Estimates for ideal, clean interfaces

Fm-3m PrH2(111) on Cmcm AgCuS(100) was studied in ML-estimated r²SCAN+rVV10 (remark: this method failed a lab check: work of separation), where its work of separation W_sep equals 1.52 J m-2.
Cmmm Ta5B6(010) on P6/mmm NbB2(10-11) was studied in ML-estimated r²SCAN+rVV10, where its work of separation W_sep equals 4.21 J m-2.
Within ML-estimated r²SCAN+rVV10, the OsP2(010)/NiSi3P4(102) interface is found to have a work of separation W_sep of 2.53 J m-2.
Within ML-estimated r²SCAN+rVV10, Pm-3m TiRu(111) on Pm-3m VTc(111) is found to have a work of separation W_sep of 7.08 J m-2.
the Cr5B3(001)/CaGeN2(001) interface was studied in ML-estimated r²SCAN+rVV10 (remark: this method failed a lab check: work of separation), where its work of separation W_sep equals 3.85 J m-2.
Within ML-estimated r²SCAN+rVV10, the NaErS2(10-11)/MoO3(100) interface is found to have a work of separation W_sep of 0.56 J m-2.
Within ML-estimated r²SCAN+rVV10, the ScAuSn(100)/YInO3(10-10) interface is found to have a work of separation W_sep of 2.22 J m-2.
P6/mmm ZrB2(0001) on F-43m CuCl(100) was studied in ML-estimated r²SCAN+rVV10 (remark: this method failed a lab check: work of separation), where its work of separation W_sep equals 2.93 J m-2.
Within ML-estimated r²SCAN+rVV10, Fd-3m MgAl2O4(100) on I41/a BaWO4(001) is found to have a work of separation W_sep of 1.91 J m-2.
Within ML-estimated r²SCAN+rVV10, Fd-3m YRh2(100) on I4/mmm Y2BiO2(001) is found to have a work of separation W_sep of 2.89 J m-2.
Within ML-estimated r²SCAN+rVV10, the SmRh(100)/TiN(100) interface is found to have a work of separation W_sep of 2.62 J m-2.
the YIr2(111)/TaBO4(110) interface was studied in ML-estimated r²SCAN+rVV10 (remark: this method failed a lab check: work of separation), where its work of separation W_sep equals 2.71 J m-2.
Within ML-estimated r²SCAN+rVV10, Pnma ZrGe(001) on Fm-3m Rh(111) is found to have a work of separation W_sep of 3.86 J m-2.
the Ba2CaWO6(112)/B6As(10-11) interface was studied in ML-estimated r²SCAN+rVV10, where its work of separation W_sep equals 2.27 J m-2.
Within ML-estimated r²SCAN+rVV10, the NdZn(100)/Dy(0001) interface is found to have a work of separation W_sep of 2.42 J m-2.
Fm-3m Ir(110) on Pm-3m CuAu3(111) was studied in ML-estimated r²SCAN+rVV10, where its work of separation W_sep equals 3.51 J m-2.